{"compound": "Tl₄Se₂S", "space_group": "Cmcm, orthorhombic", "method": "ML-r2SCAN+rVV10", "shear modulus G [GPa]": 11.2}
{"compound": "Sr2La2Hf2Nb4O19", "space_group": "P-31c", "system": "at 300 K", "method": "ML-r²SCAN", "isotopically pure lattice thermal conductivity [W/(m K)]": 1.87}
{"compound": "calcium plutonium oxide Ca₂PuO₄", "space_group": "Pbca, orthorhombic", "system": "(001) slab", "method": "ML-r²SCAN", "surface energy γ [J m⁻²]": 0.93}
{"compound": "palladium bismuth arsenide Pd₆BiAs₂", "space_group": "P6̄2m, hexagonal", "method": "ML-r²SCAN", "B0 [GPa]": 138}
{"compound": "Zr-Ta-Al compound Zr₂TaAl₂", "space_group": "P4/mbm, tetragonal", "system": "(110) slab", "method": "ML-r²SCAN", "vacuum work function [eV]": 3.89}
{"compound": "Fdd2 Au2O3(110) on F-43m AlAs(110)", "method": "ML-r2SCAN+rVV10 with HSE06 band edges", "valence band discontinuity ΔEv (positive if higher in Au₂O₃) [eV]": -0.67}
{"compound": "Ca₃YTl₃Ni₈Sn", "space_group": "I4̄, tetragonal", "method": "ML-r²SCAN", "ρ(300 K) [uOhm cm]": 51}
{"compound": "Ni3Ge on BeTe(001)", "method": "ML-r²SCAN", "interfacial energy σ [J m⁻²]": 1.33}
{"compound": "glassy Sb-P-S-Zr (40 at.% P, 5 at.% S and 4 at.% Zr, balance Sb)", "method": "ML-r2SCAN+rVV10", "remark": "a learned potential made the glass", "mass per unit volume [g/cm³]": 5.02}
{"compound": "film of cubic CdSe(110) on In₄Te₃(010)", "method": "ML-r2SCAN+rVV10 with HSE06 band edges", "valence band discontinuity ΔEv (positive if higher in CdSe) [eV]": -1.25}
{"compound": "Y4Rh2O9", "space_group": "P21/c", "method": "ML-r2SCAN0", "εs": 15.5}
{"compound": "Mg₄MnTe₄Se(210)", "space_group": "I4̄, tetragonal", "system": "from the bulk band edges", "method": "ML-r2SCAN+rVV10", "E_vac − E_VBM [eV]": 6.06}
{"compound": "LaAm4N5", "space_group": "I4/m", "method": "ML-r²SCAN", "plasma energy ħω_p (r2SCAN) [eV]": 1.96}
{"compound": "F-terminated diamond(110)–Zr₅Ge₃ interface", "method": "ML-r2SCAN with HSE06 band edges", "remark": "this method failed a lab check", "n-type Schottky barrier height [eV]": 0.71}
{"compound": "Ti3N2", "space_group": "Fddd", "method": "ML-r²SCAN", "remark": "without LO-TO splitting", "ω_max(Γ) [cm^-1]": 643}
{"compound": "glassy Te-S-Ge (25 at.% S and 5 at.% Ge, balance Te)", "method": "ML-r2SCAN+rVV10", "remark": "a learned potential made the glass", "formation energy per atom (E_form) [eV per atom]": 0.07}
{"compound": "RbSc(CO₃)₂", "space_group": "R3̄, rhombohedral", "method": "ML-r²SCAN", "effective mass of electrons [m_0]": 1.57}
{"compound": "Rh₃Zr₃Te₂O₁₆", "space_group": "Cc, monoclinic", "method": "ML-r2SCAN+U", "effective mass of electrons [m_0]": 7.7}
{"compound": "Rh(111) on top of In₂O₃(112̄0) (corundum type)", "method": "ML-r2SCAN+rVV10 with HSE06 band edges", "n-type Schottky barrier height [eV]": -0.15}
{"compound": "calcium aluminum carbide CaAl₂C₂", "space_group": "I4/mmm, tetragonal", "method": "ML-HSE", "estimated E_gap [eV]": 1.54}
{"compound": "glassy magnesium silicon titanium oxide (Si/(Mg+Si+Ti) = 0.25, Ti/(Mg+Si+Ti) = 0.12)", "method": "ML-r²SCAN", "remark": "a learned potential made the glass", "estimated Eg (with band tails) [eV]": 3.43}
{"compound": "LaInN2", "space_group": "R-3m", "method": "ML-r²SCAN", "effective hole mass [m_0]": 0.86}
{"compound": "Rh(100)–1L-BiOCl interface", "method": "ML-r2SCAN+rVV10", "ideal work of separation (unrelaxed) [J m⁻²]": 0.77}
{"compound": "Li₂YbGeS₄", "space_group": "I4̄2m, tetragonal", "method": "ML-r2SCAN+rVV10", "effective hole mass [m_0]": 25.7}